Estimated by a model fitted to DFT

ML-r2SCAN+rVV10 run on V3S (110)/Nb5B6 (010) interface finished: ideal work of separation (W_sep) = 4.98 J m-2
ML-r2SCAN+rVV10 run on Ti2N (210)/NbIr3 (111) interface finished: ideal work of separation (W_sep) = 4.6 J m-2
ML-r2SCAN+rVV10 run on Pm-3n Nb3Te(111) on I4/m Ti4O5(101) finished: ideal work of separation (W_sep) = 3.38 J m-2
ML-r2SCAN+rVV10 run on Hf3Al3C5 (0001)/NiSi (111) interface finished: ideal work of separation (W_sep) = 3.66 J m-2
ML-r2SCAN+rVV10 run on Ti2GaN (0001)/MgPd (111) interface finished: ideal work of separation (W_sep) = 3.65 J m-2
ML-r2SCAN+rVV10 run on Im-3m Mo(111) on Cmc21 Ag5SbS4(010) (remark: this method failed a lab check: work of separation) finished: ideal work of separation (W_sep) = 3.19 J m-2
ML-r2SCAN+rVV10 run on LaNi2 (111)/AlTi4N3 (0001) interface finished: ideal work of separation (W_sep) = 2.94 J m-2
ML-r2SCAN+rVV10 run on tetragonal BaTiO3 (110)/CuInS2 (101) interface finished: ideal work of separation (W_sep) = 0.77 J m-2
ML-r2SCAN+rVV10 run on TaMoN (001)/Zr2Si (211) interface finished: ideal work of separation (W_sep) = 2.46 J m-2
ML-r2SCAN+rVV10 run on YPd3 (100)/Li (111) interface finished: ideal work of separation (W_sep) = 2.81 J m-2
ML-r2SCAN+rVV10 run on Fd-3m C(111) on P-3m1 Nd2O3(0001) finished: ideal work of separation (W_sep) = 1.81 J m-2
ML-r2SCAN+rVV10 run on Fd-3m LaPt2(100) on Fm-3m CaO(100) (remark: this method failed a lab check: work of separation) finished: ideal work of separation (W_sep) = 1.02 J m-2
ML-r2SCAN+rVV10 run on MnPS3 (001)/CdBr2 (0001) interface finished: ideal work of separation (W_sep) = 0.19 J m-2
ML-r2SCAN+rVV10 run on P42/mnm RuO2(101) on I4/mmm WSi2(001) finished: ideal work of separation (W_sep) = 3.24 J m-2
ML-r2SCAN+rVV10 run on MgO (110) (rock salt structure)/Cd (0001) interface (remark: this method failed a lab check: a work of adhesion's change between two substrates) finished: separation work = 0.99 J m-2
ML-r2SCAN+rVV10 run on P63/mmc Co(10-11) on Fddd Ag2SO4(001) (remark: this method failed a lab check: work of separation) finished: ideal work of separation (W_sep) = 1.43 J m-2
ML-r2SCAN+rVV10 run on TiSi2 (001) [Cmcm]/Zn3Mo2O9 (101) interface (remark: this method failed a lab check: work of separation) finished: ideal work of separation (W_sep) = 0.93 J m-2
ML-r2SCAN+rVV10 run on I4/mcm Zr2Si(101) on P6/mmm YCu5(10-10) finished: ideal work of separation (W_sep) = 2.97 J m-2
ML-r2SCAN+rVV10 run on P4/mbm V3B2(110) on I4/mcm CuAl2(101) finished: ideal work of separation (W_sep) = 4 J m-2
ML-r2SCAN+rVV10 run on Ni (100)/Ti2GaN (0001) interface finished: ideal work of separation (W_sep) = 5.61 J m-2
ML-r2SCAN+rVV10 run on TiO2 (101) [I41/amd]/RbHoO2 (10-14) interface finished: ideal work of separation (W_sep) = 1.02 J m-2
ML-r2SCAN+rVV10 run on RbErS2 (10-11)/K2O (111) interface finished: ideal work of separation (W_sep) = 0.46 J m-2
ML-r2SCAN+rVV10 run on ScGe (010)/HgPo (100) interface finished: ideal work of separation (W_sep) = 1.44 J m-2
ML-r2SCAN+rVV10 run on AuSn (10-10)/CrN (100) interface (remark: this method failed a lab check: work of separation) finished: ideal work of separation (W_sep) = 1.07 J m-2